ML-r²SCAN predicts that the a-ZrO2–Mg3V interface (remark: a learned potential made the glass; this method failed a lab check) has an effective work function of 3.54 eV.

ML-r²SCAN predicts that the a-ZrO2–largely disordered CaMo interface (remark: a learned potential made the glass; this method failed a lab check) has an effective work function of 3.53 eV.

ML-r²SCAN gives the a-Al2O3–crystalline Hf3Zr interface (remark: a learned potential made the glass; this method failed a lab check) an effective work function of 3.60 eV.

ML-r²SCAN gives the a-HfO2–W3Ti interface, with 2 interfacial O atoms per nm² (remark: a learned potential made the glass; this method failed a lab check) an effective work function of 3.90 eV.

ML-r²SCAN predicts that the a-HfO2–Tc3Ti interface, with 4.5 interfacial O atoms per nm² (remark: a learned potential made the glass; this method failed a lab check) has an effective work function of 4.32 eV.

ML-r²SCAN gives the a-ZrO2–LuRu interface (remark: a learned potential made the glass; this method failed a lab check) an effective work function of 3.65 eV.

ML-r²SCAN gives Os3Sn on amorphous ZrO2 with 4.5 O/nm² between them (remark: a learned potential made the glass; this method failed a lab check) an effective work function of 4.76 eV.

ML-r²SCAN gives crystalline Hf on amorphous HfSiO4 with 4.5 O/nm² between them (remark: a learned potential made the glass; this method failed a lab check) an effective work function of 3.86 eV.

ML-r²SCAN predicts that the a-ZrO2–crystalline OsRu interface (remark: a learned potential made the glass; this method failed a lab check) has an effective work function of 4.60 eV.

ML-r²SCAN gives the a-HfO2–crystalline HfRe interface (remark: a learned potential made the glass; this method failed a lab check) an effective work function of 3.73 eV.

ML-r²SCAN predicts that the a-HfO2–CoW interface, with 4.5 interfacial O atoms per nm² (remark: a learned potential made the glass; this method failed a lab check) has an effective work function of 4.58 eV.

ML-r²SCAN predicts that Cr3Ca on amorphous SiO2 (remark: a learned potential made the glass; this method failed a lab check) has an effective work function of 3.05 eV.

ML-r²SCAN predicts that the a-HfO2–SnTa interface, with 4.5 interfacial O atoms per nm² (remark: a learned potential made the glass; this method failed a lab check) has an effective work function of 4.38 eV.

ML-r²SCAN predicts that the a-ZrO2–Zr3Pd interface (remark: a learned potential made the glass; this method failed a lab check) has an effective work function of 3.70 eV.

ML-r²SCAN gives the a-HfSiO4–Nb3Si interface (remark: a learned potential made the glass; this method failed a lab check) an effective work function of 4.11 eV.

ML-r²SCAN gives the a-SiO2–Pr3W interface (remark: a learned potential made the glass; this method failed a lab check) an effective work function of 3.13 eV.

ML-r²SCAN gives the a-ZrO2–Al3Be interface (remark: a learned potential made the glass; this method failed a lab check) an effective work function of 3.68 eV.

ML-r²SCAN predicts that the a-HfO2–largely disordered MgV interface, with 7 interfacial O atoms per nm² (remark: a learned potential made the glass; this method failed a lab check) has an effective work function of 3.38 eV.

ML-r²SCAN gives the a-HfO2–crystalline NiTaC2 interface (remark: a learned potential made the glass; this method failed a lab check) an effective work function of 4.46 eV.

ML-r²SCAN gives CuSi on amorphous Al2O3 (remark: a learned potential made the glass; this method failed a lab check) an effective work function of 4.21 eV.

ML-r²SCAN predicts that the a-HfSiO4–Cd3Ti interface (remark: a learned potential made the glass; this method failed a lab check) has an effective work function of 3.91 eV.

ML-r²SCAN gives the a-HfO2–crystalline Si3Zr interface, with 7 interfacial O atoms per nm² (remark: a learned potential made the glass; this method failed a lab check) an effective work function of 3.73 eV.

ML-r²SCAN predicts that the a-Al2O3–MnW interface (remark: a learned potential made the glass; this method failed a lab check) has an effective work function of 4.11 eV.

ML-r²SCAN gives the a-HfO2–crystalline Ir3Zr interface (remark: a learned potential made the glass; this method failed a lab check) an effective work function of 4.40 eV.

ML-r²SCAN gives the a-ZrO2–crystalline RhRe interface (remark: a learned potential made the glass; this method failed a lab check) an effective work function of 4.49 eV.

ML-r²SCAN predicts that the a-ZrO2–Nb3La interface (remark: a learned potential made the glass; this method failed a lab check) has an effective work function of 3.59 eV.

ML-r²SCAN predicts that Mo3Sn on amorphous HfO2 (remark: a learned potential made the glass; this method failed a lab check) has an effective work function of 4.08 eV.

ML-r²SCAN predicts that the a-HfSiO4–crystalline Zr interface (remark: a learned potential made the glass; this method failed a lab check) has an effective work function of 3.91 eV.

ML-r²SCAN predicts that the a-Al2O3–crystalline Au3W interface, with 4.5 interfacial O atoms per nm² (remark: a learned potential made the glass; this method failed a lab check) has an effective work function of 5.73 eV.

ML-r²SCAN gives the a-HfO2–Cr3Ta interface (remark: a learned potential made the glass; this method failed a lab check) an effective work function of 3.86 eV.

ML-r²SCAN predicts that the a-Al2O3–crystalline Ga3Pt interface (remark: a learned potential made the glass; this method failed a lab check) has an effective work function of 4.08 eV.

ML-r²SCAN predicts that the a-HfSiO4–crystalline Nb3MoN4 interface, with 4.5 interfacial O atoms per nm² (remark: a learned potential made the glass; this method failed a lab check) has an effective work function of 5.22 eV.